These calculated values have been blurred a little, so none is exact

GaAs (F-43m), migration of interstitial copper, zinc-blende, charge +1 by approximate HSE06 => kinetic barrier to long-range diffusion (in all three dimensions) 0.22 eV
GeO2, +2 state of mobile interstitial Fe, α-quartz, unpaired electrons: 4 by approximate HSE06 => activation energy for migration (along [0 0 1]) 0.04 eV
Al2O3 (R-3c), -3 state of Sc_Al + V_Al complex, corundum by approximate r2SCAN => diffusion barrier (in all three dimensions) 2.54 eV
Au, W_Au bound to a nearest-neighbour Au vacancy, fcc by approximate r2SCAN => diffusion barrier (in all three dimensions) 1.8 eV
fcc Al, W_Al-V_Al pair by approximate r2SCAN => activation energy for migration (in all three dimensions) 2.51 eV
ZrO2 (P42/nmc), Cl migration by the interstitial mechanism, tetragonal, charge +1 by approximate r2SCAN (remark: r2SCAN's barrier changed by -1.27 eV from the smaller supercell to the larger, so it may not be converged in the cell's size; With this defect the whole of the smaller supercell can distort from the tetragonal structure, and fall in r2SCAN by 1.2 eV) => migration energy (within the (0 0 1) plane) 0.65 eV
MgO, C on O moving with a neighbouring V_O carrying total charge 0, rock-salt, unpaired electrons: 2 by approximate r2SCAN (remark: If the spin changes on the way, to 0 unpaired electrons, the barrier in r2SCAN could be as low as 3.45 eV; If the spin changes on the way, to 0 unpaired electrons, the barrier in HSE06 could be as low as 3.22 eV) => migration enthalpy (in all three dimensions) 3.9 eV
AlN, +2 state of Ta(i), wurtzite, unpaired electrons: 1 by approximate HSE06 => migration energy (within the (0 0 1) plane) 1.61 eV